Machine-learning estimates, not calculations

formula, space group, system, method, remark, result
monoclinic HfO2, P21/c, extra Fe atom between lattice sites with Ba substituting for Hf as its nearest neighbour, ML-predicted HSE06, shallow levels aren't counted, depth of the -1/-2 level below the CBM 1.57 eV
tetragonal SrTiO3, I4/mcm, B_Ti-In_Sr complex, ML-HSE06, -, binding energy for all-neutral constituents 2.88 eV
h-BN, -, interstitial F atom in the first coordination shell of substitutional Y on the B site, ML-estimated HSE06, -, neutral complex dissociation energy 2.54 eV
w-AlN, -, nearest-neighbor pair of a N interstitial and Fe substituting for Al, ML-HSE06, -, binding energy (positive if they attract) (Fe_Al(-1) + N_i(-3) → Fe_Al–N_i(-4)) -0.54 eV
InGaAs2, P-4m2, "interstitial W atoms [+2], ordered zinc-blende", estimated r2SCAN, -, long-range migration barrier 0.98 eV
alpha-Al2O3, -, Li interstitial paired with a N interstitial, surrogate HSE06, -, "energy lowering upon pairing, Li_i(+1) + N_i(+2) → Li_i–N_i(+3) -0.49 eV"
"crystalline InGaZnO4, with Ga and Zn ordered in rows", -, nearest-neighbor pair of Ge on the Zn site and Fe at an In site, surrogate HSE06, shallow levels aren't counted, ε(+2/+1) referenced to the valence band edge 1.91 eV
cuprite Cu2O, -, vacancy on the Cu sublattice immediately neighbouring one Al atom in place of a host Cu atom, ML-estimated HSE06, -, charge-conserving binding energy for Al_Cu(+2) + v_Cu(-1) → Al_Cu–v_Cu(+1) 1.6 eV
diamond, -, P_C substitution paired with Sb on the C site, ML-estimated HSE06, -, energy gain upon P_C(0) + Sb_C(+1) + e⁻ → P_C–Sb_C(0) 0.36 eV
silicon, -, substitutional Te on the Si sublattice paired with a K_i interstitial, surrogate HSE06, -, charge-conserving binding energy for Te_Si(+2) + K_i(+1) → Te_Si–K_i(+3) -0.7 eV
CaF2, Fm-3m, interstitial N adjacent to Sr occupying one Ca site, estimated HSE06, -, binding energy (attraction positive) for Sr_Ca(0) + N_i(+3) → Sr_Ca–N_i(+3) 0.42 eV
anatase TiO2, -, substitutional calcium on the titanium sublattice next to a Ga_Ti substitution, ML-HSE06, -, binding energy in the neutral charge state 0.67 eV